Calculated results with some random noise added

Within approximate DFT-HSE06, Sr on Zr's site next to interstitial F in monoclinic ZrO2 (P21/c) (remark: Sr_Zr–F_i(-1) can rearrange into a lower defect; the host may rearrange around Sr_Zr–F_i(-1); Sr_Zr–F_i can rearrange into a lower defect; the host may rearrange around Sr_Zr(0); F_i can rearrange into a lower defect) is found to have an E$_{b}$ ((Sr$_{\mathrm{Zr}}$-F$_{\mathrm{i}}$)′ formed from Sr$_{\mathrm{Zr}}^{×}$ + F$_{\mathrm{i}}$′, isolated defects minus complex) of 2.18 eV.
Within approximate DFT-HSE06, the Sr-F pair (Sr$_{\mathrm{Hf}}$–F$_{\mathrm{i}}$) in monoclinic HfO$_{2}$ (remark: Sr_Hf–F_i(0) can rearrange into a lower defect; the host may rearrange around Sr_Hf–F_i(0); Sr_Hf–F_i can rearrange into a lower defect; the host may rearrange around Sr_Hf(0); the host may rearrange around F_i(0); F_i can rearrange into a lower defect) is found to have an E$_{b}$ ((Sr$_{\mathrm{Hf}}$-F$_{\mathrm{i}}$)$^{×}$ formed from Sr$_{\mathrm{Hf}}^{×}$ + F$_{\mathrm{i}}^{×}$, isolated defects minus complex) of 2.06 eV.
Within approximate DFT-HSE06, As on N's site next to Sn on Ga's site in wurtzite GaN (P63mc) is found to have an E$_{b}$ (neutral pair from neutral constituents, isolated defects minus complex) of 0.22 eV.
Within approximate DFT-HSE06, the Be-Cu pair (Be$_{\mathrm{Ga}}$–Cu$_{\mathrm{Ga}}$) in AsGa is found to have an E$_{b}$ (neutral pair from neutral constituents, isolated defects minus complex) of 0.25 eV.
Within approximate DFT-HSE06, the F-N pair (F$_{\mathrm{O}}$–N$_{\mathrm{O}}$) in hexagonal La$_{2}$O$_{3}$ (remark: F_O–N_O(+2) has rearranged away from the named sites; the host may rearrange around F_O–N_O(+2); the host may rearrange around N_O(+1)) is found to have an E$_{b}$ ((F$_{\mathrm{O}}$-N$_{\mathrm{O}}$)$^{••}$ formed from F$_{\mathrm{O}}^{•}$ + N$_{\mathrm{O}}^{•}$, isolated defects minus complex) of -0.08 eV.
Within approximate DFT-HSE06, the O-H pair (O$_{\mathrm{S}}$–H$_{\mathrm{i}}$) in 2H-MoS$_{2}$ (P6$_{3}$/mmc) is found to have an E$_{b}$ ((O$_{\mathrm{S}}$-H$_{\mathrm{i}}$)$^{×}$ formed from O$_{\mathrm{S}}^{×}$ + H$_{\mathrm{i}}^{×}$, isolated defects minus complex) of 1.45 eV.
Al on Ga's site next to interstitial F in InGaZnO4 (P2/m) (an ordered alloy) was studied in approximate DFT-HSE06 (remark: Al_Ga–F_i can rearrange into a lower defect; F_i can rearrange into a lower defect), where its E$_{b}$ ((Al$_{\mathrm{Ga}}$-F$_{\mathrm{i}}$)′ formed from Al$_{\mathrm{Ga}}^{×}$ + F$_{\mathrm{i}}$′, isolated defects minus complex) equals 0.24 eV.
Within approximate DFT-HSE06, the Al-Sr pair (Al$_{\mathrm{Hf}}$–Sr$_{\mathrm{Hf}}$) in HfO$_{4}$Zr (Pc) (chemically ordered alloy) (remark: the host may rearrange around Al_Hf–Sr_Hf(0)) is found to have an E$_{b}$ ((Al$_{\mathrm{Hf}}$-Sr$_{\mathrm{Hf}}$)$^{×}$ formed from Al$_{\mathrm{Hf}}^{×}$ + Sr$_{\mathrm{Hf}}^{×}$, isolated defects minus complex) of 0.94 eV.
Within approximate DFT-HSE06, Ca on Al's site next to Mg on Al's site in wurtzite AlN (P63mc) is found to have an E$_{b}$ (E$_{F}$ at the VBM, isolated defects minus complex) of 0.16 eV.
Mg on Cu's site next to a vacancy of O in Cu2O (Pn-3m) was studied in approximate DFT-HSE06 (remark: Mg_Cu–v_O(+1) has rearranged away from the named sites), where its E$_{b}$ (E$_{F}$ at the VBM, isolated defects minus complex) equals 0.25 eV.
Within approximate DFT-HSE06, the Cl-Ge pair (Cl$_{\mathrm{O}}$–Ge$_{\mathrm{Ga}}$) in beta-Ga$_{2}$O$_{3}$ (C2/m) is found to have an E$_{b}$ ((Cl$_{\mathrm{O}}$-Ge$_{\mathrm{Ga}}$)$^{••}$ formed from Cl$_{\mathrm{O}}^{•}$ + Ge$_{\mathrm{Ga}}^{•}$, isolated defects minus complex) of -0.78 eV.
Within approximate DFT-HSE06, B on Si's site next to Pt on Si's site in diamond cubic Si (Fd-3m) is found to have an E$_{b}$ ((B$_{\mathrm{Si}}$-Pt$_{\mathrm{Si}}$)$^{•}$ formed from B$_{\mathrm{Si}}$′ + Pt$_{\mathrm{Si}}^{••}$, isolated defects minus complex) of 0.65 eV.
Within approximate DFT-HSE06, the B-Si pair (B$_{\mathrm{Si}}$–Si$_{\mathrm{Hf}}$) in zircon-type HfO$_{4}$Si is found to have an E$_{b}$ (neutral pair from neutral constituents, isolated defects minus complex) of 0.51 eV.
The Al-Si pair (Al$_{\mathrm{C}}$–Si$_{\mathrm{C}}$) in cubic diamond (C) was studied in approximate DFT-HSE06, where its E$_{b}$ ((Al$_{\mathrm{C}}$-Si$_{\mathrm{C}}$)′ formed from Al$_{\mathrm{C}}$′ + Si$_{\mathrm{C}}^{×}$, isolated defects minus complex) equals -3.53 eV.
Within approximate DFT-HSE06, Nb on Ti's site next to interstitial H in tetragonal SrTiO3 (I4/mcm) (remark: sensitive to the host's soft mode; the perfect host can distort, which the reference lacks) is found to have an E$_{b}$ ((Nb$_{\mathrm{Ti}}$-H$_{\mathrm{i}}$)$^{••}$ formed from Nb$_{\mathrm{Ti}}^{•}$ + H$_{\mathrm{i}}^{•}$, isolated defects minus complex) of -0.37 eV.
Within approximate DFT-HSE06, Ga on Al's site next to Hf on Al's site in α-Al2O3 (R-3c) is found to have an E$_{b}$ (E$_{F}$ at the VBM, isolated defects minus complex) of -0.31 eV.
The Cl-Na pair (Cl$_{\mathrm{S}}$–Na$_{\mathrm{Zn}}$) in zinc-blende SZn (F$\bar{4}$3m) was studied in approximate DFT-HSE06, where its E$_{b}$ (neutral pair from neutral constituents, isolated defects minus complex) equals 4.26 eV.
O on C's site next to O on C's site in 4H-SiC (P63mc) was studied in approximate DFT-HSE06, where its E$_{b}$ ((O$_{\mathrm{C}}$-O$_{\mathrm{C}}$)$^{×}$ formed from O$_{\mathrm{C}}^{×}$ + O$_{\mathrm{C}}^{×}$, isolated defects minus complex) equals 1.61 eV.
The Na-vacancy pair (Na$_{\mathrm{Cd}}$–V$_{\mathrm{Cd}}$) in CdTe was studied in approximate DFT-HSE06, where its E$_{b}$ (E$_{F}$ at the VBM, isolated defects minus complex) equals 0.87 eV.
Within approximate DFT-HSE06, the Al-Al pair (Al$_{\mathrm{Ge}}$–Al$_{\mathrm{Ge}}$) in α-quartz GeO$_{2}$ (P3$_{1}$21) is found to have an E$_{b}$ ((Al$_{\mathrm{Ge}}$-Al$_{\mathrm{Ge}}$)′′ formed from Al$_{\mathrm{Ge}}$′ + Al$_{\mathrm{Ge}}$′, isolated defects minus complex) of -1.02 eV.
The Al-H pair (Al$_{\mathrm{Ti}}$–H$_{\mathrm{i}}$) in anatase O$_{2}$Ti was studied in approximate DFT-HSE06, where its E$_{b}$ (neutral pair from neutral constituents, isolated defects minus complex) equals 3.21 eV.
Within approximate DFT-HSE06, the P-Sb pair (P$_{\mathrm{Si}}$–Sb$_{\mathrm{Si}}$) in zinc-blende GeSi (chemically ordered alloy) (remark: P_Si(+1) can rearrange into a lower defect) is found to have an E$_{b}$ ((P$_{\mathrm{Si}}$-Sb$_{\mathrm{Si}}$)$^{•}$ formed from P$_{\mathrm{Si}}^{•}$ + Sb$_{\mathrm{Si}}^{•}$ + e⁻, isolated defects minus complex) of -0.73 eV.
Within approximate DFT-HSE06, the F-F pair (F$_{\mathrm{O}}$–F$_{\mathrm{O}}$) in OZn is found to have an E$_{b}$ ((F$_{\mathrm{O}}$-F$_{\mathrm{O}}$)$^{••}$ formed from F$_{\mathrm{O}}^{•}$ + F$_{\mathrm{O}}^{•}$, isolated defects minus complex) of -0.57 eV.
The Mg-vacancy pair (Mg$_{\mathrm{B}}$–V$_{\mathrm{N}}$) in BN (F$\bar{4}$3m) was studied in approximate DFT-HSE06 (remark: v_N can rearrange into a lower defect), where its E$_{b}$ ((Mg$_{\mathrm{B}}$-V$_{\mathrm{N}}$)′′ formed from Mg$_{\mathrm{B}}$′ + V$_{\mathrm{N}}$′, isolated defects minus complex) equals 1.96 eV.